{"compound": "B2O3", "space_group": "R-3c", "system": "(10-11)-oriented surface", "method": "ML-DFT (r2SCAN)", "E_vac − E_VBM [eV]": 8.3}
{"compound": "MgV2Te2RuRh9", "space_group": "P-1", "method": "ML-DFT (r2SCAN)", "predicted band gap Eg [eV]": 0.0}
{"compound": "InGaAs (31.25% In)/In0.5625Al0.4375As0.9375P0.0625 on InP(001)", "method": "ML-HSE06 with spin–orbit coupling", "remark": "this method failed a lab check", "Ec(In0.5625Al0.4375As0.9375P0.0625) - Ec(In0.3125Ga0.6875As) [eV]": 0.4}
{"compound": "Rb2Zn3P4O14", "space_group": "P21", "system": "(10-2)-oriented surface", "method": "ML-DFT (r2SCAN)", "E_vac − E_VBM [eV]": 6.3}
{"compound": "NbAu2/3C-SiC(001) contact", "method": "ML-r2SCAN with HSE06 band edges", "remark": "this method failed a lab check", "n-SBH [eV]": 0.5}
{"compound": "Bi3Fe5O12", "space_group": "Ia-3d", "system": "at 300 K", "method": "ML-DFT (r2SCAN)", "monoisotopic lattice thermal conductivity [W m⁻¹ K⁻¹]": 1.4}
{"compound": "LaP3N6", "space_group": "P21/m", "method": "ML-DFT (r2SCAN)", "shear modulus [GPa]": 94}
{"compound": "BePt on amorphous HfSiO4 with 4.5 O/nm² between them", "method": "ML-DFT (r2SCAN)", "remark": "a learned potential made the glass", "unrelaxed interfacial separation energy per unit area [J/m^2]": 2.6}
{"compound": "Ti4BeC2N3", "space_group": "Immm", "system": "(105)-oriented surface", "method": "ML-DFT (r2SCAN)", "specific surface energy [J/m^2]": 1.5}
{"compound": "Mo(110) deposited on TiSi2(111) (C49 structure)", "method": "ML-r2SCAN+rVV10", "remark": "this method failed a lab check", "work of interfacial separation per unit area [J/m^2]": 4.2}
{"compound": "CsDySe2", "space_group": "R-3m", "system": "neutral Dy vacancy, Dy-rich", "method": "ML-DFT (r2SCAN)", "ΔEf [eV]": 8.9}
{"compound": "amorphous Al0.8Si0.2O1.6 on Ge", "method": "ML-r2SCAN with hybrid band edges", "remark": "a learned potential made the glass; this method failed a lab check", "conduction-band offset ΔEc (Al0.8Si0.2O1.6 relative to Ge) [eV]": 3.2}
{"compound": "In0.125Al0.8125Ga0.0625N/In0.25Al0.375Ga0.375N on GaN(0001)", "method": "ML-HSE06 with spin–orbit coupling", "remark": "this method failed a lab check", "Ev(In0.125Al0.8125Ga0.0625N) - Ev(In0.25Al0.375Ga0.375N) [eV]": -0.4}
{"compound": "1L α-In2Se3 (octahedral In down) in contact with Cu(111)", "method": "ML-r2SCAN+rVV10 with HSE06 band edges", "remark": "this method failed a lab check", "n-SBH [eV]": -0.5}
{"compound": "Hf2ThGeO8", "space_group": "C2", "method": "ML-DFT (r2SCAN)", "E_form [eV atom⁻¹]": -3.4}
{"compound": "Zr0.34La0.3Si0.22Sr0.14O1.71 glass", "method": "ML-r2SCAN+rVV10", "remark": "a learned potential made the glass", "formation energy E_f [eV atom⁻¹]": -3.5}
{"compound": "amorphous Ni74B18Ba8 oxide", "method": "ML-r2SCAN with HSE06's shift", "remark": "a learned potential made the glass; this method failed a lab check", "predicted Tauc band gap [eV]": 4.1}
{"compound": "1L BiOI in contact with Ag(110)", "method": "ML-r2SCAN+rVV10 with HSE06 band edges", "remark": "this method failed a lab check", "n-SBH [eV]": -0.6}
{"compound": "CuMn4Ti5", "space_group": "P4/mmm", "system": "neutral titanium vacancy, at the Ti-rich extreme", "method": "ML-DFT (r2SCAN)", "ΔEf [eV]": 2.3}
{"compound": "CuCaP", "space_group": "P63/mmc", "system": "samarium-on-calcium substitution, Δμ at the growth limit of lowest defect ΔHf", "method": "ML-r2SCAN with HSE06 band edges", "remark": "further charges may be stable", "defect formation enthalpy with the Fermi energy at midgap [eV]": 0.8}
{"compound": "GaAs0.375P0.625/AlAs on Al0.6875Ga0.3125As(001)", "method": "ML-HSE06 with spin–orbit coupling", "remark": "this method failed a lab check", "Ev(GaAs0.375P0.625) - Ev(AlAs) [eV]": 0.4}
{"compound": "silicon yttrium phosphorus oxynitride glass (Y/(Si+Y+P) = 0.2, P/(Si+Y+P) = 0.13, N/(N+O) = 0.33)", "method": "ML-r2SCAN+rVV10", "remark": "a learned potential made the glass", "Young's modulus (Y) [GPa]": 114}
{"compound": "Pd2La2S5", "space_group": "P1", "method": "ML-r2SCAN+rVV10", "isotopically pure average lattice thermal conductivity at room temperature (r2SCAN, BTE) [W m⁻¹ K⁻¹]": 2.0}
{"compound": "Ta0.5K0.38P0.12O1.74 glass", "method": "ML-r2SCAN with HSE06's shift", "remark": "a learned potential made the glass; this method failed a lab check", "predicted Tauc band gap [eV]": 4.9}